Formula, Space group, System, Theory, Remark, Result
In0.5Ga0.5As–In0.3125Al0.4375Ga0.25As heterointerface on a (001) GaAs substrate, -, -, ML-HSE06+SOC, this method failed a lab check, hole barrier from the first layer into the second 0.29 eV
Mn2V7S13, P-6m2, "S migration by the vacancy mechanism, path: the easiest", ML-r2SCAN on a learned potential's paths, -, migration barrier 1.49 eV
GeSi3H2Br2, "Pm, #6", -, ML-r2SCAN+rVV10, -, bulk modulus 22.1 GPa
tetragonal Nb5Si3(100)/trigonal CaBr2(0001), -, -, ML-r2SCAN+rVV10 with HSE06 band edges, this method failed a lab check, electron barrier 0.84 eV